a-SiBAlON (28 at.% Si, 7.9 at.% B, 3.6 at.% Al, 35.1 at.% O and 25.4 at.% N) / ML-r2SCAN+rVV10 (remark: a learned potential made the glass) / E 127 GPa
amorphous Ge oxynitride with 50% N / ML-r2SCAN+rVV10 (remark: a learned potential made the glass) / E 98 GPa
amorphous indium gallium tungsten oxide (In0.62Ga0.26W0.12O1.68) / ML-r2SCAN+rVV10 (remark: a learned potential made the glass) / E 99 GPa
amorphous tin hafnium indium oxide (Sn0.66Hf0.26In0.08O1.96) / ML-r2SCAN+rVV10 (remark: a learned potential made the glass) / E 132 GPa
a-Se-Ge-Al (47 at.% Ge and 5 at.% Al, balance Se) / ML-r2SCAN+rVV10 (remark: a learned potential made the glass) / E 34.3 GPa
a-SiZrBON (31.8 at.% Si, 5.2 at.% Zr, 2.8 at.% B, 24.7 at.% O and 35.6 at.% N) / ML-r2SCAN+rVV10 (remark: a learned potential made the glass) / E 161 GPa
a-C-As-H (36 at.% As and 5 at.% H, balance C, mass density 2.632 g cm⁻³) / ML-r2SCAN+rVV10 (remark: a learned potential made the glass) / E 197 GPa
amorphous aluminum potassium oxide (Al0.85K0.15O1.35) / ML-r2SCAN+rVV10 (remark: a learned potential made the glass) / E 108 GPa
a-Ti-Hf-Zr-Si-O (cation ratio Ti:Hf:Zr:Si = 46:29:19:6) / ML-r2SCAN+rVV10 (remark: a learned potential made the glass) / E 129 GPa
amorphous La77Al23 oxynitride with 49% N / ML-r2SCAN+rVV10 (remark: a learned potential made the glass) / E 78 GPa
amorphous zirconium aluminum silicon oxide (Zr0.48Al0.26Si0.26O1.87) / ML-r2SCAN+rVV10 (remark: a learned potential made the glass) / E 116 GPa
amorphous Ni45Ta31Hf24 oxide / ML-r2SCAN+rVV10 (remark: a learned potential made the glass) / E 114 GPa
a-B-Co-Mo (40 at.% Co and 6 at.% Mo, balance B) / ML-r2SCAN meta-GGA (remark: a learned potential made the glass; the modulus is about 15% above a fully relaxed glass's) / E 237 GPa
amorphous zirconium silicon aluminum oxide (Zr0.49Si0.36Al0.15O1.925) / ML-r2SCAN+rVV10 (remark: a learned potential made the glass) / E 104 GPa
amorphous gallium tin aluminum oxide (Ga0.92Sn0.04Al0.04O1.52) / ML-r2SCAN+rVV10 (remark: a learned potential made the glass) / E 121 GPa
amorphous hafnium yttrium tantalum silicon oxide (Hf0.64Y0.14Ta0.11Si0.11O1.985) / ML-r2SCAN+rVV10 (remark: a learned potential made the glass) / E 129 GPa